In0.3125Ga0.6875As/Al0.5625Ga0.4375As0.4375Sb0.5625 on InP(001)
functional: ML-HSE06 + SOC
remark: this method failed a lab check
hole barrier from the first layer into the second: -0.14 eV

junction between InAlAs (In fraction 0.4375) and Al₀.₄₃₇₅Ga₀.₅₆₂₅As₀.₆₂₅Sb₀.₃₇₅, strained to GaAs₀.₆₂₅Sb₀.₃₇₅ (001)
functional: ML-HSE06 + SOC
remark: this method failed a lab check
hole barrier from the first layer into the second: -0.47 eV